Estimates for ideal, clean interfaces

Calculations on hexagonal Os(10-10)/orthorhombic CoB(001) with surrogate r²SCAN+rVV10 yield a work of separation of 5.14 J/m².
Calculations on tetragonal NbAs(001)/monoclinic MoO2(010) with surrogate r²SCAN+rVV10 yield a work of separation of 3.39 J/m².
Calculations on P63/mmc Mg(10-10) on Im-3m W(110) with surrogate r²SCAN+rVV10 yield a work of separation of 2.92 J/m².
With surrogate r²SCAN+rVV10, we obtain for I41/a SrZnF4(112) on Fm-3m Na2O(111) a work of separation of 0.59 J/m².
With surrogate r²SCAN+rVV10, we obtain for rhombohedral Bi(01-12)/hexagonal NbN(10-10) a work of separation of 0.77 J/m².
With surrogate r²SCAN+rVV10, we obtain for cubic HfO2(110)/orthorhombic MgSiN2(010) a work of separation of 1.83 J/m².
Calculations on cubic Pb(111)/trigonal SrMg2Bi2(0001) with surrogate r²SCAN+rVV10 (remark: this method failed a lab check: work of separation) yield a work of separation of 0.73 J/m².
With surrogate r²SCAN+rVV10, we obtain for orthorhombic Ta3S2(010)/cubic Ta(100) a work of separation of 2.21 J/m².